Surrogate-model predictions

Task: estimate the surrogate r2SCAN+rVV10 result for Cmcm HfSi2(001) on Fm-3m KCl(100) (remark: this method failed a lab check: work of separation).
Answer: work of separation 0.38 J/m²

Task: estimate the surrogate r2SCAN+rVV10 result for Im-3m Fe(111) on P63/mmc Zr2N2S(0001) (remark: this method failed a lab check: work of separation).
Answer: work of separation 2.41 J/m²

Q: What does surrogate r2SCAN+rVV10 give for a c-BN(110)/cadmium cyanamide (011̄2) stack?
A: The work of separation is 1.6 J/m².

Task: estimate the surrogate r2SCAN+rVV10 result for a niobium diboride (101̄1)/barium hydride iodide (001) stack (remark: this method failed a lab check: work of separation).
Answer: work of separation 0.36 J/m²

Task: estimate the surrogate r2SCAN+rVV10 result for a CaAg(001)/AuZn(111) stack.
Answer: work of separation 2.26 J/m²

Task: estimate the surrogate r2SCAN+rVV10 result for I4/mcm Ir3Si(101) on I4/mmm WSi2(110).
Answer: work of separation 4.7 J/m²

Q: What does surrogate r2SCAN+rVV10 give for a zinc(0001)/TiPtGe(110) stack (remark: this method failed a lab check: work of separation)?
A: The work of separation is 2.28 J/m².

Task: estimate the surrogate r2SCAN+rVV10 result for a molybdenum(111)/Ti₂AlC(0001) stack.
Answer: work of separation 4.15 J/m²

Q: What does surrogate r2SCAN+rVV10 give for a titanium(101̄0)/rubidium azide (100) stack (remark: this method failed a lab check: work of separation)?
A: The work of separation is 1.08 J/m².

Task: estimate the surrogate r2SCAN+rVV10 result for Fm-3m Pt(100) on I-42d CuInTe2(103) (remark: this method failed a lab check: work of separation).
Answer: work of separation 2.64 J/m²

Task: estimate the surrogate r2SCAN+rVV10 result for a barium telluride (100)/AgIn₅Se₈(001) stack.
Answer: work of separation 0.44 J/m²

Q: What does surrogate r2SCAN+rVV10 give for Pd(001) on TaN(11−20) (ε-TaN structure) (remark: this method has passed no lab check, and failed one on pairs that react)?
A: The work of separation is 2.45 J/m².

Q: What does surrogate r2SCAN+rVV10 give for a tantalum arsenide (101)/trimolybdenum silicide (111) stack?
A: The work of separation is 3.86 J/m².

Q: What does surrogate r2SCAN+rVV10 give for a Mn₂Au(001)/Cu₁₅Si₄(100) stack?
A: The work of separation is 2.94 J/m².

Q: What does surrogate r2SCAN+rVV10 give for Pnma Ni2Ge(001) on Fm-3m Al(111)?
A: The work of separation is 3.93 J/m².

Q: What does surrogate r2SCAN+rVV10 give for an iridium monosilicide (011)/nickel monoboride (010) stack?
A: The work of separation is 2.78 J/m².

Task: estimate the surrogate r2SCAN+rVV10 result for a Bi₂In₄S₉(001)/yttrium fluoride (010) stack.
Answer: work of separation 0.52 J/m²

Q: What does surrogate r2SCAN+rVV10 give for a gold(111)/neodymium oxysulfide (0001) stack (remark: this method failed a lab check: work of separation)?
A: The work of separation is 0.9 J/m².

Task: estimate the surrogate r2SCAN+rVV10 result for Ca(001) on HfSi2(111) (C49 structure) (remark: this method has passed no lab check, and failed one on pairs that react).
Answer: work of separation 2.3 J/m²

Q: What does surrogate r2SCAN+rVV10 give for a ruthenium aluminide (100)/silver thioarsenite (112̄0) stack (remark: this method failed a lab check: work of separation)?
A: The work of separation is 3.09 J/m².

Q: What does surrogate r2SCAN+rVV10 give for a zirconium monotelluride (101̄1)/cadmium chloride (0001) stack (remark: this method failed a lab check: work of separation)?
A: The work of separation is 0.94 J/m².

Task: estimate the surrogate r2SCAN+rVV10 result for a hafnium nitride (100)/La₂BiO₂(103) stack.
Answer: work of separation 1.46 J/m²

Q: What does surrogate r2SCAN+rVV10 give for I41/amd Sn(100) on I4/mmm Bi2O2Se(112) (remark: this method failed a lab check: work of separation)?
A: The work of separation is 0.62 J/m².

Task: estimate the surrogate r2SCAN+rVV10 result for a PdGa(110)/thorium monotelluride (111) stack.
Answer: work of separation 3.04 J/m²